| compound | symmetry | functional | result |
|---|---|---|---|
| La4MnSi3Te13 | P6_3, hexagonal | ML-r²SCAN+U shifted to the HSE06 gap | optical constant n at 589 nm 3.68 |
| TiPd4Au2 | C2/m, monoclinic | ML-r²SCAN | resistivity × MFP along the best axis 13.8 ×10⁻¹⁶ Ω m² |